Estimated by a model fitted to DFT

Ni3Se2(10-11) with a CuS2(110) overlayer by ML-estimated r2SCAN+rVV10 -> work of separation 0.9 J/m²